Estimated by a model fitted to DFT

Q: What does surrogate r2SCAN+rVV10 give for Pm-3m HoRh(110) on P6/mmm LaCu2(10-11)?
A: The interfacial work of separation is 2.4 J/m².

Q: What does surrogate r2SCAN+rVV10 give for cubic YMg(110) deposited on pyrite-type RuTe2(100) (remark: this method failed a lab check: work of separation)?
A: The interfacial work of separation is 2.3 J/m².

Task: estimate the surrogate r2SCAN+rVV10 result for La(111) on rock salt-structured LiF(110) (remark: this method failed a lab check: a work of adhesion's change between two substrates).
Answer: interfacial work of separation 0.7 J/m²

Q: What does surrogate r2SCAN+rVV10 give for trigonal CaI2(0001) deposited on paraelectric BaAl2O4(0001)?
A: The interfacial work of separation is 0.2 J/m².

Q: What does surrogate r2SCAN+rVV10 give for tetragonal TaMoN(001) deposited on α-BaCu2S2(001) (remark: this method failed a lab check: work of separation)?
A: The interfacial work of separation is 1.5 J/m².

Q: What does surrogate r2SCAN+rVV10 give for tetragonal BaS3(001) deposited on ferroelectric orthorhombic HfO2(100)?
A: The interfacial work of separation is 0.7 J/m².

Task: estimate the surrogate r2SCAN+rVV10 result for Au(111) on K2NiF4-structured Sr2TiO4(001) (remark: this method failed a lab check: a work of adhesion's change between two substrates).
Answer: interfacial work of separation 0.8 J/m²

Task: estimate the surrogate r2SCAN+rVV10 result for cubic ScAl3(110) deposited on trigonal Ag2F(01-11).
Answer: interfacial work of separation 2.6 J/m²

Q: What does surrogate r2SCAN+rVV10 give for rhombohedral KDyS2(10-14) deposited on tetragonal LaCuOSe(100)?
A: The interfacial work of separation is 1 J/m².

Q: What does surrogate r2SCAN+rVV10 give for cubic BaF2(111) deposited on monoclinic PbTi3O7(101)?
A: The interfacial work of separation is 0.5 J/m².

Task: estimate the surrogate r2SCAN+rVV10 result for rhombohedral Ti8C5(01-12) deposited on cubic ScPd3(100).
Answer: interfacial work of separation 3.3 J/m²

Task: estimate the surrogate r2SCAN+rVV10 result for orthorhombic SrCO3(001) deposited on rhombohedral Ba3As2O8(0001).
Answer: interfacial work of separation 1 J/m²

Q: What does surrogate r2SCAN+rVV10 give for Pm-3n V3Sn(111) on P-3m1 Zr5Te6(10-10)?
A: The interfacial work of separation is 2.5 J/m².

Task: estimate the surrogate r2SCAN+rVV10 result for Y(0001) on rutile-structured OsO2(101) (remark: this method has passed no lab check, and failed one on pairs that react).
Answer: interfacial work of separation 4.7 J/m²

Task: estimate the surrogate r2SCAN+rVV10 result for cubic LaRh2(111) deposited on cubic SrN2O6(111) (remark: this method failed a lab check: work of separation).
Answer: interfacial work of separation 1 J/m²

Q: What does surrogate r2SCAN+rVV10 give for orthorhombic V2B3(010) deposited on tetragonal AgGaSe2(101) (remark: this method failed a lab check: work of separation)?
A: The interfacial work of separation is 2.1 J/m².

Q: What does surrogate r2SCAN+rVV10 give for tetragonal Ti5Se4(110) deposited on trigonal SrMg2As2(10-11) (remark: this method failed a lab check: work of separation)?
A: The interfacial work of separation is 0.7 J/m².

Task: estimate the surrogate r2SCAN+rVV10 result for Pm-3n W(100) on Fm-3m NbN(100).
Answer: interfacial work of separation 3.6 J/m²

Task: estimate the surrogate r2SCAN+rVV10 result for orthorhombic Zr3AlN(001) deposited on C40 TaGe2(0001).
Answer: interfacial work of separation 3.3 J/m²

Task: estimate the surrogate r2SCAN+rVV10 result for bcc Nb(110) deposited on Heusler Co2MnGe(110).
Answer: interfacial work of separation 4.5 J/m²

Q: What does surrogate r2SCAN+rVV10 give for hexagonal FeSn(20-21) deposited on stannite Ag2ZnSnS4(103) (remark: this method failed a lab check: work of separation)?
A: The interfacial work of separation is 1.6 J/m².

Task: estimate the surrogate r2SCAN+rVV10 result for cubic RuAl(111) deposited on monoclinic TaSb2(10-1).
Answer: interfacial work of separation 3.4 J/m²

Task: estimate the surrogate r2SCAN+rVV10 result for grossite CaAl4O7(110) deposited on tetragonal CaHI(001).
Answer: interfacial work of separation 0.3 J/m²

Task: estimate the surrogate r2SCAN+rVV10 result for orthorhombic PtSi(011) deposited on hexagonal AuSn(10-11).
Answer: interfacial work of separation 1.7 J/m²